Rough figures, taken from calculations and perturbed at random

compound & symmetry & system & theory & remark & result \\
\hline
monoclinic ZrO2 & - & F on the O sublattice and N at a site normally held by O side by side & approximate HSE06 & F_O–N_O(+6) may not be converged; F_O–N_O(+5) may not be converged & E_C − ε(+6/+5) 3.81 eV \\
2H-WSe2 & P63/mmc & single Nb atom replacing W and N at a site normally held by Se on neighbouring sites & approximate HSE06 & - & E_C − ε(0/-1) 1.53 eV \\